Estimated by a model fitted to DFT

| Compound | Symmetry | System | Method | Remark | Result |
|---|---|---|---|---|---|
| 4H-SiC | P63mc | complex of Cr at a site normally held by C and Sb on the Si sublattice at nearest-neighbour separation | estimated HSE06 | shallow levels aren't counted | ε(+2/+1) above the valence band maximum 0.98 eV |
| HfO2 | Pca21 | nearest-neighbor pair of a Be atom at an interstitial site and C replacing an O atom | ML-estimated HSE06 | shallow levels aren't counted | transition level above valence band (-2/-4) 5.82 eV |
| ZrO2 | - | N_O–V_O pair carrying total charge +1, tetragonal | surrogate r2SCAN | - | migration energy 1.14 eV |
| θ-Al2O3 | - | vacancy of O next to interstitial Ni | ML-HSE06 | shallow levels aren't counted | energy of the +3/+2 transition above the valence band top 1.76 eV |